At the ML-r²SCAN level, the (110) face of Co3Ge2 [Cmcm] shows a r²SCAN ΔE_ads(H) of -0.60 eV.
According to ML-RPBE, the (001) face of Ni17PdPt21Te2 [I4mm] has a N adsorption energy (RPBE) of 1.78 eV.
At the ML-r²SCAN level, the (10-17) face of Bi10Se3 [R-3m] shows a r²SCAN ΔE_ads(H) of 0.24 eV.
At the ML-RPBE level, the (0001) face of Pd2Ir5 [R-3m] shows a H adsorption energy (RPBE) of -0.22 eV.